| crystal | space group | method | remark | result |
|---|---|---|---|---|
| amorphous Si-Sc-O-N (cation ratio Si:Sc = 77:23, N/(N+O) = 0.08) | - | ML-DFT (r2SCAN) | a learned potential made the glass | predicted gap with tail states 3.7 eV |
| Sr3Al3P5 | C222 | ML-hybrid DFT (HSE06) | - | optical permittivity ε_opt 7.2 |